Surrogate-model predictions (not simulated directly):

ML-r2SCAN gives Ca₃Ce₂PuN₆ in No. 12 an electron effective mass of 13 m_e.

ML-r2SCAN, without spin-orbit coupling, over all directions gives Pu₂H₄Se in No. 166 an electron effective mass of 6 m_e.